{"compound": "Hf-Co-Bi compound HfCoBi", "space_group": "Pnma, orthorhombic", "method": "ML-r2SCAN", "remark": "without LO-TO splitting", "highest zone-center phonon frequency [cm-1]": 229}
{"compound": "lanthanum hafnium barium zirconium oxynitride glass (Hf/(La+Hf+Ba+Zr) = 0.26, Ba/(La+Hf+Ba+Zr) = 0.22, Zr/(La+Hf+Ba+Zr) = 0.13, N/(N+O) = 0.14)", "method": "ML-r²SCAN+rVV10", "remark": "a learned potential made the glass", "density [g/cm³]": 6.58}
{"compound": "Rb2LiTb3Sb12O36", "space_group": "C2/c, monoclinic", "method": "ML-r2SCAN", "static dielectric constant": 10.7}
{"compound": "(Eu,La)Ox-inserted amorphous SiO2/HfO2 (inserted cations: 50% Eu, 50% La)", "method": "ML-r2SCAN", "remark": "a learned potential made the glass; this method failed a lab check; the HfO2 is largely crystalline", "threshold shift [V]": -0.547}